A fitted model's guesses for known or invented materials (not first-principles results)

When KCO2N5 [P21/c] is calculated with ML-DFT-r2SCAN (remark: without LO-TO splitting), the maximum zone-center phonon frequency (no LO-TO splitting) is 1690 cm^-1. When LiP3O8 [#8] is calculated with ML-DFT-r2SCAN (remark: without LO-TO splitting), the maximum zone-center phonon frequency (no LO-TO splitting) is 1374 cm^-1. We ran ML-r2SCAN+rVV10 on Sr2GeSe2S2 [#8] (remark: without LO-TO splitting) and found that its maximum zone-center phonon frequency (no LO-TO splitting) is 392 cm^-1. We ran ML-r2SCAN+U on Si3MoO6 [R3] (remark: without LO-TO splitting) and found that its maximum zone-center phonon frequency (no LO-TO splitting) is 1047 cm^-1. When Li3LaBi2Te3S3 [#119] is calculated with ML-DFT-r2SCAN (remark: without LO-TO splitting), the maximum zone-center phonon frequency (no LO-TO splitting) is 342 cm^-1. When BaTi2P4O15 [#148] is calculated with ML-DFT-r2SCAN (remark: without LO-TO splitting), the maximum zone-center phonon frequency (no LO-TO splitting) is 1230 cm^-1. When CaCr4Al8 [I4/mmm] is calculated with ML-DFT-r2SCAN (remark: without LO-TO splitting), the maximum zone-center phonon frequency (no LO-TO splitting) is 381 cm^-1. When vanadium(IV) oxide (VO2) [#2] is calculated with ML-r2SCAN+U (remark: without LO-TO splitting), the maximum zone-center phonon frequency (no LO-TO splitting) is 854 cm^-1. We ran ML-r2SCAN+rVV10 on InBr7 [#139] (remark: without LO-TO splitting) and found that its maximum zone-center phonon frequency (no LO-TO splitting) is 231 cm^-1. When NiCu64 [#215] is calculated with ML-DFT-r2SCAN (remark: without LO-TO splitting), the maximum zone-center phonon frequency (no LO-TO splitting) is 273 cm^-1. When MoGaSi [Fdd2] is calculated with ML-DFT-r2SCAN (remark: without LO-TO splitting), the maximum zone-center phonon frequency (no LO-TO splitting) is 378 cm^-1. When AgMgAlF6 [#2] is calculated with ML-DFT-r2SCAN (remark: without LO-TO splitting), the maximum zone-center phonon frequency (no LO-TO splitting) is 642 cm^-1. When TmN2 [#9] is calculated with ML-DFT-r2SCAN (remark: without LO-TO splitting), the maximum zone-center phonon frequency (no LO-TO splitting) is 1630 cm^-1. When Ag2HgSiO2Se2 [#5] is calculated with ML-r2SCAN+rVV10 (remark: without LO-TO splitting), the maximum zone-center phonon frequency (no LO-TO splitting) is 909 cm^-1. We ran ML-r2SCAN+rVV10 on ScGe3Te6 [#2] (remark: without LO-TO splitting) and found that its maximum zone-center phonon frequency (no LO-TO splitting) is 268 cm^-1. We ran ML-DFT-r2SCAN on KMgNbO4·H2O [#31] (remark: without LO-TO splitting) and found that its maximum zone-center phonon frequency (no LO-TO splitting) is 3757 cm^-1.